Machine-learning estimates, not calculations

Crystal, Functional, Remark, Result
Ti3O (0001) with a TiB2 (10-11) overlayer, estimated r2SCAN+rVV10, -, separation work 4.7 J m-2
Cmcm NbB(001) on P63/mcm Hf5Ge3(10-10), estimated r2SCAN+rVV10, -, separation work 4.9 J m-2
Fd-3m PrPt2(110) on P21/m Bi2In4S9(100), estimated r2SCAN+rVV10, this method failed a lab check: work of separation, separation work 1.4 J m-2
Cmmm BiTi8O7(010) on R-3m RbDyS2(10-14), estimated r2SCAN+rVV10, this method failed a lab check: work of separation, separation work 1.1 J m-2
Ir3Si (001) with a Ba2Nb5O9 (001) overlayer, estimated r2SCAN+rVV10, -, separation work 2.3 J m-2
CuZn (110) on a SiO2 (001) (α-cristobalite structure) substrate, estimated r2SCAN+rVV10, this method failed a lab check: a work of adhesion's change between two substrates, ideal work of separation (W_sep) 1.5 J m-2
Ti3AlN (111) with a Fe (110) overlayer, estimated r2SCAN+rVV10, -, separation work 5.1 J m-2
BaHfN2 (001) with a PdP2O6 (010) overlayer, estimated r2SCAN+rVV10, -, separation work 1.2 J m-2